Surrogate-model predictions

| formula | theory | remark | work of interfacial separation [J m⁻²] |
|---|---|---|---|
| Fd-3m YIr2(100) on Pm-3m YZn(100) | ML-predicted r2SCAN+rVV10 | - | 3.84 |
| Nb₃Si₂ (110)/magnesium metavanadate (001) stack | ML-predicted r2SCAN+rVV10 | this method failed a lab check: work of separation | 2.67 |
| lanthanum antimonide (100)/tetragonal hafnium oxide (001) stack | ML-predicted r2SCAN+rVV10 | this method failed a lab check: work of separation | 0.89 |
| ZrMo₂ (111)/pentavanadium trisilicide (101) stack | ML-predicted r2SCAN+rVV10 | - | 5.31 |
| neodymium oxychloride (001)/lanthanum fluoride selenide (10-14) stack | ML-predicted r2SCAN+rVV10 | - | 0.64 |
| silver (110)/KYS₂ (10-14) stack | ML-predicted r2SCAN+rVV10 | this method failed a lab check: work of separation | 0.87 |
| yttrium monosilicide (001)/terbium arsenide (100) stack | ML-predicted r2SCAN+rVV10 | - | 1.31 |
| niobium arsenide (001)/Sc₃InN (100) stack | ML-predicted r2SCAN+rVV10 | - | 2.63 |